Estimates for ideal, clean interfaces

Task: estimate the estimated r2SCAN+rVV10 result for the TbZn (100)/Y₂Ge₂O₇ (001) interface (remark: this method failed a lab check: work of separation).
Answer: W_sep 2.18 J/m²

Q: What does estimated r2SCAN+rVV10 give for the Sm (0001)/AlF₃ (0001) interface (remark: this method failed a lab check: work of separation)?
A: The W_sep is 1.03 J/m².

Task: estimate the estimated r2SCAN+rVV10 result for the Ti₉Se₂ (010)/PtGe (011) interface.
Answer: W_sep 2.11 J/m²

Task: estimate the estimated r2SCAN+rVV10 result for Cu (111)/SrMoO₄ (001) (remark: this method failed a lab check: a work of adhesion's change between two substrates).
Answer: W_sep 0.64 J/m²

Q: What does estimated r2SCAN+rVV10 give for the Cr (100)/Ti₂GaN (0001) interface?
A: The W_sep is 3.55 J/m².

Q: What does estimated r2SCAN+rVV10 give for the PrB₆ (111)/HoTl (111) interface?
A: The W_sep is 1.84 J/m².

Q: What does estimated r2SCAN+rVV10 give for the Gd₂BiO₂ (101)/GdNbO₄ (010) interface (remark: this method failed a lab check: work of separation)?
A: The W_sep is 0.77 J/m².

Q: What does estimated r2SCAN+rVV10 give for the HfSi₂ (010)/W₂B (001) interface?
A: The W_sep is 6 J/m².

Q: What does estimated r2SCAN+rVV10 give for the Tc (0001)/TaGe₂ (0001) interface?
A: The W_sep is 4.2 J/m².

Task: estimate the estimated r2SCAN+rVV10 result for the Al (100)/NdGa₂ (101̄2) interface.
Answer: W_sep 1.99 J/m²

Q: What does estimated r2SCAN+rVV10 give for P-6m2 WN(10-10) on P6/mmm LaCu2(0001)?
A: The W_sep is 2.63 J/m².

Task: estimate the estimated r2SCAN+rVV10 result for P42/mnm GeO2(101) on Cmc21 Ca3Ti2O7(100).
Answer: W_sep 1.13 J/m²

Q: What does estimated r2SCAN+rVV10 give for Fm-3m Cu(110) on Pnma GdAlO3(001) (remark: this method failed a lab check: work of separation)?
A: The W_sep is 1.35 J/m².

Q: What does estimated r2SCAN+rVV10 give for the Nb₂GaC (0001)/Sr₂Ru₃O₁₀ (100) interface?
A: The W_sep is 4.61 J/m².

Task: estimate the estimated r2SCAN+rVV10 result for Os (0001)/CaSnO₃ (001) (remark: this method failed a lab check: a work of adhesion's change between two substrates).
Answer: W_sep 2.07 J/m²

Task: estimate the estimated r2SCAN+rVV10 result for Fd-3m HfMo2(111) on Fm-3m PaN(100).
Answer: W_sep 3.28 J/m²

Q: What does estimated r2SCAN+rVV10 give for the Pt₂Si (101)/VIr₃ (111) interface?
A: The W_sep is 3.41 J/m².

Task: estimate the estimated r2SCAN+rVV10 result for the Ti₃InN (100)/KTaO₃ (110) interface (remark: this method failed a lab check: work of separation).
Answer: W_sep 1.76 J/m²

Task: estimate the estimated r2SCAN+rVV10 result for Pt (111)/ZrC (110) (remark: this method has passed no lab check, and failed one on pairs that react).
Answer: W_sep 4.92 J/m²

Q: What does estimated r2SCAN+rVV10 give for P63/mmc MoTe2(0001) on R-3m AgScO2(11-20)?
A: The W_sep is 0.43 J/m².

Task: estimate the estimated r2SCAN+rVV10 result for Fm-3m Au(100) on Pm-3m BaMoO3(111).
Answer: W_sep 2.79 J/m²

Q: What does estimated r2SCAN+rVV10 give for the Cu (110)/Pt (110) interface?
A: The W_sep is 4.03 J/m².

Q: What does estimated r2SCAN+rVV10 give for CuPd (110)/HfSi₂ (111) (remark: this method has passed no lab check, and failed one on pairs that react)?
A: The W_sep is 3.72 J/m².

Task: estimate the estimated r2SCAN+rVV10 result for the VB₂ (101̄1)/LaCu₂ (0001) interface.
Answer: W_sep 2.75 J/m²